## Si32.8B6.7O30.3N30.3 glass
ML-r²SCAN with HSE06's shift results
remark: a learned potential made the glass; this method failed a lab check
predicted Tauc gap: 5.05 eV

## amorphous Ti78Al22 oxynitride with 7% N
ML-r²SCAN with HSE06's shift results
remark: a learned potential made the glass; this method failed a lab check
predicted Tauc gap: 3.75 eV

## Hf21Zr16.5O37.5N25 glass
ML-r²SCAN with HSE06's shift results
remark: a learned potential made the glass; this method failed a lab check
predicted Tauc gap: 3.26 eV

## Ta22.2B7.4Ti1.2O69.1 glass
ML-r²SCAN with HSE06's shift results
remark: a learned potential made the glass; this method failed a lab check
predicted Tauc gap: 4.68 eV